Machine-learning estimates, not calculations

According to ML-estimated r2SCAN+rVV10, the cubic YB6 (110)/cubic Rb2SnCl6 (110) interface (remark: this method failed a lab check: work of separation) has a work of separation of 1.3 J/m². According to ML-estimated r2SCAN+rVV10, Pm-3m SrTl(100) on P63/mmc Pt2Si3(0001) has a work of separation of 2.08 J/m². According to ML-estimated r2SCAN+rVV10, the D88 Ti5Si3 (0001)/hexagonal Pd2Si (0001) interface has a work of separation of 3.65 J/m². At the ML-estimated r2SCAN+rVV10 level, the TiSi2 (111) (Fddd)/orthorhombic CaAg (111) interface shows a work of separation of 1.75 J/m². At the ML-estimated r2SCAN+rVV10 level, the hexagonal NbSi2 (0001)/cubic ScAl3 (111) interface shows a work of separation of 3.25 J/m². At the ML-estimated r2SCAN+rVV10 level, the cubic LaSe (100)/hexagonal Be (0001) interface shows a work of separation of 1.77 J/m². According to ML-estimated r2SCAN+rVV10, C2/m TaTe2(20-1) on P42/nmc ZrO2(101) (remark: this method failed a lab check: work of separation) has a work of separation of 0.47 J/m². At the ML-estimated r2SCAN+rVV10 level, the cubic V3Sn (100)/cubic ZrRu (100) interface shows a work of separation of 4.59 J/m². At the ML-estimated r2SCAN+rVV10 level, the orthorhombic LaScO3 (111)/rhombohedral RbLuSe2 (10-14) interface shows a work of separation of 0.81 J/m². According to ML-estimated r2SCAN+rVV10, the hexagonal MnAs (10-10)/monoclinic NbSb2 (20-1) interface has a work of separation of 1.22 J/m². According to ML-estimated r2SCAN+rVV10, Pm-3m YAg(111) on Pm-3m CoAl(110) has a work of separation of 2.69 J/m². At the ML-estimated r2SCAN+rVV10 level, the cubic CaS (100)/cubic SrZrO3 (110) interface shows a work of separation of 0.81 J/m². According to ML-estimated r2SCAN+rVV10, Pnma Ni2Si(001) on Pm-3m RuAl(110) has a work of separation of 3.95 J/m². At the ML-estimated r2SCAN+rVV10 level, La(111) on Si3N4(0001) (β-silicon nitride structure) (remark: this method failed its lab check) shows a work of separation of 2.81 J/m². At the ML-estimated r2SCAN+rVV10 level, the L10 NbIr (100)/TiSi2 (021) (Cmcm) interface shows a work of separation of 4.48 J/m². According to ML-estimated r2SCAN+rVV10, the orthorhombic Al2TiO5 (010)/tetragonal Sr4As2O (001) interface has a work of separation of 0.63 J/m². At the ML-estimated r2SCAN+rVV10 level, the YPO4 (100) (zircon structure)–Ga (010) interface (remark: this method failed a lab check: a work of adhesion's change between two substrates) shows a work of separation of 0.42 J/m². According to ML-estimated r2SCAN+rVV10, the tetragonal W5Si3 (110)/orthorhombic FeAl6 (111) interface has a work of separation of 3.39 J/m². According to ML-estimated r2SCAN+rVV10, the cubic HfN (100)/cubic ScF3 (110) interface (remark: this method failed a lab check: work of separation) has a work of separation of 1.02 J/m². At the ML-estimated r2SCAN+rVV10 level, P4/mmm FeNi(100) on P-3m1 HfS2(0001) (remark: this method failed a lab check: work of separation) shows a work of separation of 1.25 J/m². At the ML-estimated r2SCAN+rVV10 level, the hexagonal Pt2Ge (10-10)/B27-TiB (210) interface shows a work of separation of 4.27 J/m². At the ML-estimated r2SCAN+rVV10 level, Fm-3m LaS(100) on C2/m Al2O3(100) (remark: this method failed a lab check: work of separation) shows a work of separation of 0.64 J/m². At the ML-estimated r2SCAN+rVV10 level, the cubic ZrB12 (110)/CsCl-type ThTe (110) interface shows a work of separation of 3.41 J/m². At the ML-estimated r2SCAN+rVV10 level, Fm-3m Ir(100) on I4/mcm TlInSe2(110) (remark: this method failed a lab check: work of separation) shows a work of separation of 2.33 J/m². At the ML-estimated r2SCAN+rVV10 level, P21/c MoO2(10-1) on Cmcm NiB(010) shows a work of separation of 1.04 J/m². At the ML-estimated r2SCAN+rVV10 level, the α-Al (111)/hexagonal LaCu2 (10-10) interface shows a work of separation of 2.58 J/m². At the ML-estimated r2SCAN+rVV10 level, the cubic KZnF3 (100)/cubic SrF2 (110) interface shows a work of separation of 1.03 J/m². At the ML-estimated r2SCAN+rVV10 level, P-3m1 Ta2C(10-10) on I41md NbP(101) shows a work of separation of 4.81 J/m². At the ML-estimated r2SCAN+rVV10 level, P6/mmm AlB2(10-12) on F-43m GaSb(100) (remark: this method failed a lab check: work of separation) shows a work of separation of 1.64 J/m². At the ML-estimated r2SCAN+rVV10 level, the monoclinic Ni3Sn4 (20-1)/tetragonal YB4 (100) interface shows a work of separation of 2.57 J/m². At the ML-estimated r2SCAN+rVV10 level, Pnma Co2Si(100) on Fd-3m Si(110) (remark: this method failed a lab check: work of separation) shows a work of separation of 4.41 J/m². According to ML-estimated r2SCAN+rVV10, the cubic ScPt3 (100)/orthorhombic Pb2OClF (010) interface (remark: this method failed a lab check: work of separation) has a work of separation of 0.9 J/m².